Properties predicted by machine learning (not calculations):

We ran ML-DFT-PBEsol on ReFeNi2 (Cmcm) and found that its predicted band gap Eg is 0.0 eV.
When Cs4Na4CaPt (P-1) is calculated with ML-revTPSS, the predicted band gap Eg is 0.0 eV.
We ran ML-DFT-r2SCAN on LaTa4Ga8 (I4/mmm) and found that its predicted band gap Eg is 0.0 eV.
When Sr2Rh2Si (C2/c) is calculated with ML-DFT-r2SCAN, the predicted band gap Eg is 0.0 eV.